Surrogate-model predictions

crystal; theory; remark; work of separation W_sep [J m⁻²]
orthorhombic Te2SO7(010)/zircon-type ZrSiO4(110) junction; surrogate r²SCAN+rVV10; -; 0.3
Pbam Ru5Si3(010) on Cmc21 Cs2S3(110); surrogate r²SCAN+rVV10; this method failed a lab check: work of separation; 0.9
cubic CaSe(100)/wurtzite-stannite Cu2HgSiSe4(010) junction; surrogate r²SCAN+rVV10; -; 0.4
face-centered cubic Au(100)/orthorhombic CuSe2(101) junction; surrogate r²SCAN+rVV10; -; 1.3
perovskite KTaO3(110)/yellow TlI(001) junction; surrogate r²SCAN+rVV10; -; 0.5
D03 LaMg3(110)/delafossite PtCoO2(01-12) junction; surrogate r²SCAN+rVV10; -; 3.1
Be(0001)/Ti-ended Ti5Si3(0001); surrogate r²SCAN+rVV10; this method has passed no lab check, and failed one on pairs that react; 3.1
trigonal Sc2C(0001)/rhombohedral CuAlO2(11-20) junction; surrogate r²SCAN+rVV10; this method failed a lab check: work of separation; 2.2